# Values estimated by a neural network for known or invented materials (not first-principles results)

Crystal	Symmetry	System	Theory	Remark	Result
Sc2SiO5	C2/c	Va_O center	ML-r2SCAN with HSE06 band edges	further charges may be stable	charge-state transition level (-1/0) referenced to the VBM 5.89 eV
Fm-3m LiF(100) on Cmcm NbB(010), fit 3	-	-	ML-r2SCAN+rVV10	this method failed a lab check	work of separation per unit area 0.91 J/m^2
Hf2C	Pbcn	Hf migration by the vacancy mechanism, path: the easiest	ML-r2SCAN on a learned potential's paths	-	migration energy ΔEm 2.41 eV
rubidium manganese oxide (Rb2Mn3O4)	C2/c	Fe_Mn center	ML-HSE06	further charges may be stable	charge-state transition level (0/+1) referenced to the VBM 1.18 eV